bilayer HfNCl by ML-r2SCAN+rVV10 (remark: this method failed a lab check) → work of adhesion 0.25 J m-2
bilayer CaBi2O4 by ML-r2SCAN+rVV10 (remark: this method failed a lab check) → work of adhesion 0.36 J m-2
bilayer RbCSeO3F3 by ML-r2SCAN+rVV10 (remark: this method failed a lab check) → work of adhesion 0.16 J m-2
bilayer SiSe2 by ML-r2SCAN+rVV10 (remark: this method failed a lab check) → work of adhesion 0.25 J m-2
bilayer KC2H3O3 by ML-r2SCAN+rVV10 (remark: this method failed a lab check) → work of adhesion 0.22 J m-2
bilayer FeCu2S4 by ML-r2SCAN+rVV10 (remark: this method failed a lab check) → work of adhesion 0.43 J m-2
bilayer CaMgAs2Se6 by ML-r2SCAN+rVV10 (remark: this method failed a lab check) → work of adhesion 0.24 J m-2
bilayer SbI3 by ML-r2SCAN+rVV10 (remark: this method failed a lab check) → work of adhesion 0.19 J m-2
bilayer GeS2 by ML-r2SCAN+rVV10 (remark: this method failed a lab check) → work of adhesion 0.24 J m-2
bilayer Ga2Se5 by ML-r2SCAN+rVV10 (remark: this method failed a lab check) → work of adhesion 0.28 J m-2
bilayer InOBr by ML-r2SCAN+rVV10 (remark: this method failed a lab check) → work of adhesion 0.21 J m-2
bilayer Nb2STe4 by ML-r2SCAN+rVV10 (remark: this method failed a lab check) → work of adhesion 0.34 J m-2
bilayer RhSe2Cl2 by ML-r2SCAN+rVV10 (remark: this method failed a lab check) → work of adhesion 0.28 J m-2
bilayer Sn3Mn2Se2 by ML-r2SCAN+rVV10 (remark: this method failed a lab check) → work of adhesion 0.42 J m-2
bilayer Cr2PtCl10 by ML-r2SCAN+rVV10 (remark: this method failed a lab check) → work of adhesion 0.22 J m-2
bilayer SbTeO4(OH) by ML-r2SCAN+rVV10 (remark: this method failed a lab check) → work of adhesion 0.43 J m-2